Ca3CoIrO6 in C2/c; ML-r2SCAN+U and HSE06; static dielectric constant 14.5